At the ML-r2SCAN with HSE06 band edges level, Nb on the Zr site in orthorhombic zirconium(IV) oxide (ZrO2) (Pca2_1, #29) (at the allowed chemical potentials that minimize its formation energy) (remark: further charges may be stable) shows an E_form (E_F at midgap) of 0.10 eV.

According to ML-r2SCAN with HSE06 band edges, Ga on the In site in cubic Ga7InAs8 (F-43m, #216) (at the allowed chemical potentials that minimize its formation energy) (remark: further charges may be stable) has an E_form (E_F at midgap) of -0.13 eV.

According to an ML model of the study of a defect (r2SCAN+rVV10, against HSE06's band edges), Ga on the Sn site in monoclinic SnGeTe2 (Pm, #6) (remark: further charges may be stable) has an energy of formation of the defect with the Fermi energy at the gap centre, in the growth limit that favours it of 0.26 eV.

According to an ML model of the study of a defect (r2SCAN, against HSE06's band edges), interstitial H in Cu2MgSnSeO3 (Cm) (remark: further charges may be stable) has an energy of formation of the defect with the Fermi energy at the gap centre, in the growth limit that favours it of 1.05 eV.